{"compound": "YSrTlBr6", "space_group": "P4_2/mcm", "method": "ML-r2SCAN+rVV10", "binding energy per atom relative to free atoms (SOC included) [eV per atom]": 3.69}
{"compound": "YMoSb3", "space_group": "Pbcm", "method": "ML-r²SCAN", "binding energy per atom relative to free atoms (SOC included) [eV per atom]": 3.97}
{"compound": "Ba2Sr5Ca", "space_group": "Pbam", "method": "ML-r²SCAN", "binding energy per atom relative to free atoms (SOC included) [eV per atom]": 1.91}
{"compound": "MgYSb2", "space_group": "P4/mmm", "method": "ML-r²SCAN", "binding energy per atom relative to free atoms (SOC included) [eV per atom]": 3.41}
{"compound": "Ga3NiY4", "space_group": "Pmm2", "method": "ML-r²SCAN", "binding energy per atom relative to free atoms (SOC included) [eV per atom]": 4.28}
{"compound": "PtNiTa", "space_group": "Ama2", "method": "ML-r²SCAN", "binding energy per atom relative to free atoms (SOC included) [eV per atom]": 6.32}
{"compound": "Ge3Al2", "space_group": "Pnma", "method": "ML-r²SCAN", "binding energy per atom relative to free atoms (SOC included) [eV per atom]": 3.71}
{"compound": "Na2RhH7", "space_group": "C2/c", "method": "ML-r2SCAN+rVV10", "binding energy per atom relative to free atoms (SOC included) [eV per atom]": 2.75}
{"compound": "Sn2PdSb", "space_group": "R3m", "method": "ML-r2SCAN+rVV10", "binding energy per atom relative to free atoms (SOC included) [eV per atom]": 3.58}
{"compound": "Sc5RhIn4", "space_group": "P4/mmm", "method": "ML-r²SCAN", "binding energy per atom relative to free atoms (SOC included) [eV per atom]": 4.09}
{"compound": "Os6HfMg", "space_group": "Amm2", "method": "ML-r²SCAN", "binding energy per atom relative to free atoms (SOC included) [eV per atom]": 6.61}
{"compound": "BiAuGe2", "space_group": "C2/m", "method": "ML-r2SCAN+rVV10", "binding energy per atom relative to free atoms (SOC included) [eV per atom]": 3.35}
{"compound": "Sn2MnLi2", "space_group": "Immm", "method": "ML-r²SCAN", "binding energy per atom relative to free atoms (SOC included) [eV per atom]": 2.72}
{"compound": "Bi3IrBa", "space_group": "Pmn2_1", "method": "ML-r2SCAN+rVV10", "binding energy per atom relative to free atoms (SOC included) [eV per atom]": 3.40}
{"compound": "Pt2Ni5Ru5", "space_group": "C2/m", "method": "ML-r²SCAN", "binding energy per atom relative to free atoms (SOC included) [eV per atom]": 5.24}
{"compound": "Zr4GePTe2", "space_group": "P2/m", "method": "ML-r²SCAN", "binding energy per atom relative to free atoms (SOC included) [eV per atom]": 5.35}
{"compound": "In3AuSc2", "space_group": "Fmmm", "method": "ML-r²SCAN", "binding energy per atom relative to free atoms (SOC included) [eV per atom]": 3.57}
{"compound": "Ir2InS4", "space_group": "Fd-3m", "method": "ML-r2SCAN+rVV10", "binding energy per atom relative to free atoms (SOC included) [eV per atom]": 4.55}
{"compound": "CaIr4Si12", "space_group": "Im-3", "method": "ML-r²SCAN", "binding energy per atom relative to free atoms (SOC included) [eV per atom]": 5.37}
{"compound": "Hf4La2GeSb3", "space_group": "P-4m2", "method": "ML-r²SCAN", "binding energy per atom relative to free atoms (SOC included) [eV per atom]": 5.15}
{"compound": "BaCrAs2O8", "space_group": "P-3", "method": "ML-r²SCAN", "binding energy per atom relative to free atoms (SOC included) [eV per atom]": 4.73}
{"compound": "VTlH2Cl8", "space_group": "P-1", "method": "ML-r2SCAN+rVV10", "binding energy per atom relative to free atoms (SOC included) [eV per atom]": 2.85}
{"compound": "CeIr2Zn3", "space_group": "C2/m", "method": "ML-r²SCAN", "binding energy per atom relative to free atoms (SOC included) [eV per atom]": 3.97}
{"compound": "MnAuSr", "space_group": "Imm2", "method": "ML-r²SCAN", "binding energy per atom relative to free atoms (SOC included) [eV per atom]": 3.42}